| compound | functional | remark | result |
|---|---|---|---|
| Ga₀.₁₈₇₅In₀.₈₁₂₅As/AlP₀.₂₅As₀.₇₅ heterojunction, (001) orientation, at the in-plane lattice constant of GaAs₀.₀₆₂₅P₀.₉₃₇₅ | ML-HSE06 + spin-orbit coupling | this method failed a lab check | band offset VBM(In₀.₈₁₂₅Ga₀.₁₈₇₅As) − VBM(AlAs₀.₇₅P₀.₂₅) 1.0 eV |
| GaSb₀.₅₆₂₅As₀.₄₃₇₅/Al₀.₀₆₂₅In₀.₉₃₇₅P heterojunction, (001) orientation, at the in-plane lattice constant of Al₀.₆₂₅Ga₀.₃₇₅As | ML-HSE06 + spin-orbit coupling | this method failed a lab check | band offset VBM(GaAs₀.₄₃₇₅Sb₀.₅₆₂₅) − VBM(In₀.₉₃₇₅Al₀.₀₆₂₅P) 1.0 eV |